Estimated by a model fitted to DFT

crystal	functional	remark	interface separation energy [J/m²]
film of anti-ThCr2Si2-type La₂BiO₂(103) on hexagonal close-packed Os(0001)	ML-predicted r2SCAN+rVV10	-	2.15
P6/mmm YCu5(10-10) on Pnma Sr2Ge(010)	ML-predicted r2SCAN+rVV10	this method failed a lab check: work of separation	1.84
I4/mmm Pa(101) on I-42m Ag2BaGeS4(110)	ML-predicted r2SCAN+rVV10	this method failed a lab check: work of separation	2.75
film of hexagonal Hf(101̄1) on P-AuBr(001)	ML-predicted r2SCAN+rVV10	this method failed a lab check: work of separation	3.32